Rough figures, taken from calculations and perturbed at random

crystal  symmetry  system  method  remark  result
Si-I  -  nearest-neighbour pair of Ga on the Si sublattice and the Cu interstitial  approximate HSE06  -  pair binding energy (Ga_Si(-1) + Cu_i(+1) → Ga_Si–Cu_i(0)) 0.29 eV
alpha-Al2O3  -  N at a site normally held by O and the Hf-on-Al substitution on neighbouring sites  approximate HSE06  -  transition level above valence band (+2/+1) 1.17 eV
monoclinic HfO2  P21/c  F on O's site next to Nb on Hf's site  approximate HSE06  -  transition level above valence band (+2/+1) 3.23 eV
diamond-cubic Ge  -  nearest-neighbor pair of N at a Ge site and a C_Ge substitution  approximate HSE06  -  energy of the -1/-2 transition above the valence band top 0.42 eV
bixbyite In2O3  -  1NN complex of a single N atom replacing O with Ge occupying one In site  approximate HSE06  the host may rearrange around Ge_In–N_O(+5); Ge_In–N_O(+5) may not be converged  +5/+3 thermodynamic level (from VBM) 0.8 eV
monoclinic ZrO2  -  Al_Zr-Hf_Zr pair  approximate HSE06  -  pair binding energy (Al_Zr(0) + Hf_Zr(0) → Al_Zr–Hf_Zr(0)) 0.06 eV
AlN  -  In_Al–V_Al pair with charge -3, wurtzite  approximate r2SCAN  -  migration energy (within the (0 0 1) plane) 2.72 eV
SiC  -  N(Si) diffusing via V(Si) [-1], 3C, unpaired electrons: 2  approximate r2SCAN  -  migration barrier (in all three dimensions) 6.41 eV